Read every value below as a machine-learned estimate of what the stated method would give, not as a calculation or measurement. Some random noise has been added.

The predicted total binding energy (neutral cluster relative to all its separate neutral parts, positive if bound) for the InSb2V complex in germanium, using ML-HSE06, is 4.1 eV.
System: the defect in germanium made by adding interstitial Pd to a cluster of two Sb substituted next to a vacancy (remark: all defects neutral); functional: ML-HSE06; incremental interstitial binding energy: 2.44 eV.
Method: ML-HSE06; property: interstitial trapping energy (energy before capture minus energy after, neutral charge states throughout); structure: the Cu interstitial added to a vacancy decorated with four Zn on adjacent substitutional sites in Si (Fd-3m); value: about 1.8 eV.
When the dopant-decorated vacancy SnSeV in silicon (remark: all defects neutral) is treated with ML-HSE06, the cumulative binding energy is 3.61 eV.
The ML-r2SCAN+rVV10 number for the separation energy per unit area (after relaxation, impurity kept on the side that minimizes the energy) of Cr(110) bonded to PbWO4(101) (scheelite structure) with H impurities at 2.8e14 cm⁻² in between (remark: this method failed a lab check: a work of adhesion's change between two substrates) is about 1.1 J/m2.
Within the ML-r2SCAN approximation, the interface segregation energy (referenced to the dopant inside the semiconductor, negative if the best interface site attracts it) for Cr at an interstitial site in the interfacial region of NiSb (NiAs type)/Ge(001) (remark: an idealized interface) takes the value about -2.3 eV.
Property: dopant segregation energy; system: the W (bcc)/Si(001) interface with the Mg-on-Si substitution (remark: an idealized interface); ML-r2SCAN value: -2.56 eV.
The value we adopt for the ML-r2SCAN+rVV10 interfacial work of separation of the Pt(111)-on-rhenium trioxide-type ReO3(110) interface carrying Cl at 0.83 monolayer coverage (remark: this method has passed no lab check, and failed one on pairs that react) is about 0.7 J/m².
Property: neutral-pair binding energy (positive when the pair is more stable than its separate neutral parts); system: a pair of adjacent defects in SiGe, ordered as zinc blende (the real alloy is random) comprising the Mg-on-Ge substitution and a single Cr atom replacing Si; ML-HSE06 value: 1.3 eV.
Our ML-r2SCAN estimate of the relaxed film-substrate work of separation for a layer of In(101) on a substrate of ZrO2(001) (baddeleyite structure) with 3.7e14 atoms/cm² of F sandwiched between them (remark: not checked against measurements) is 1.0 J/m2.
For an interstitial Ta atom at the Si(001) face beneath a layer of TiIr (relaxed from COD 1523519) (remark: an idealized interface), the segregation energy (minimum dopant energy over interface sites minus its energy within the semiconductor) expected from ML-r2SCAN is -2.2 eV.
The ML-r2SCAN prediction for the segregation energy per dopant atom of Ge at a site normally held by Si sitting between the Y film and the Si(110) surface (remark: an idealized interface) is about -0.2 eV.
For the binding energy (separated minus paired, all defects neutral) of Cd occupying one Al site next to Ti at a site normally held by Al in rhombohedral LaAlO3, ML-HSE06 yields 4.32 eV.
For the As_Si substitutional defect as a nearest neighbour of B at a site normally held by Si in SiGe, ordered as zinc blende (the real alloy is random), the ML-HSE06 pair dissociation energy (energy needed to split the neutral pair into isolated neutral defects) is 1.1 eV.
